Estimated by a model fitted to DFT

2H-MoS2 in P63/mmc, Ag on Mo's site next to a vacancy of Mo; surrogate hybrid DFT (HSE06) (remark: shallow levels aren't counted); transition level below conduction band (0/-1): 1.24 eV
C in Fd-3m, B on C's site next to a vacancy of C; ML-estimated hybrid DFT (HSE06) (remark: shallow levels aren't counted); transition level below conduction band (-1/-2): 2.02 eV
ordered Hf0.5Zr0.5O2 in Pc, S_{O}-Va_{Hf} pair, ordered alloy phase; surrogate hybrid DFT (HSE06) (remark: shallow levels aren't counted); transition level below conduction band (0/-2): 2.9 eV
anatase titanium dioxide in I41/amd, S_{O}-Y_{Ti} pair; ML-predicted hybrid DFT (HSE06) (remark: shallow levels aren't counted); transition level below conduction band (+1/-1): 1.31 eV
ZB indium phosphide, Be_{In}-Ga_{P} pair; ML-predicted hybrid DFT (HSE06) (remark: shallow levels aren't counted); transition level below conduction band (-1/-2): 0.06 eV
rutile tin dioxide, S_{O}-H_{i} pair; ML-hybrid DFT (HSE06) (remark: shallow levels aren't counted); transition level below conduction band (+5/+3): 2.28 eV
4H-silicon carbide in P63mc, F_{C}-Hf_{C} pair; ML-estimated hybrid DFT (HSE06) (remark: shallow levels aren't counted); transition level below conduction band (+1/0): 0.55 eV
zinc-blende AlAs in F-43m, Re on Al's site next to interstitial vanadium (V, which isn't a vacancy); surrogate hybrid DFT (HSE06) (remark: shallow levels aren't counted); transition level below conduction band (+2/+1): 1.53 eV